Machine-learning estimates for known or invented materials:

Compound	Space group	Case	Theory	Remark	Result
W$_{3}$V$_{6}$Nd$_{2}$Na$_{2}$O$_{28}$	P$\bar{1}$	-	ML-r²SCAN	4f levels left out	r2SCAN gap without SOC 3.28 eV
Ag2Al2TeSe3	C2	at 300 K	ML-r²SCAN	-	median mean free path of heat carriers 6.8 nm
ZnY	Pm$\bar{3}$m	-	ML-r²SCAN	-	mean phonon frequency 113 cm⁻¹
ThNa$_{2}$Se$_{3}$	C2/m	-	ML-r2SCAN+rVV10	-	predicted spin-orbit-corrected direct band-gap energy 2.79 eV